Compound & Space group & System & Functional & Mode-heat-capacity-weighted average anharmonic linewidth as a percentage of frequency \\
\hline
CuMgCoF₆ & No. 163 & T = 300 K & ML-r²SCAN+U & 3.36 \\
Sc₃MoO₆Br₃ & No. 176 & T = 300 K & ML-r2SCAN & 3.08 \\
Cu₂ScGaSe₄ & No. 121 & T = 300 K & ML-r2SCAN & 3.25 \\
DySF & Pmmn & at 300 K & ML-r²SCAN+rVV10 & 2.20 \\
CsHoSe2 & R-3m & at 300 K & ML-r²SCAN+rVV10 & 1.44 \\
BaCa(HPO₄)₂ & No. 14 & T = 300 K & ML-r2SCAN & 4.02 \\
Ba₂BiIn₃O₈ & No. 160 & T = 300 K & ML-r2SCAN & 3.18 \\
K₃TaO₄ & No. 15 & T = 300 K & ML-r2SCAN & 6.30 \\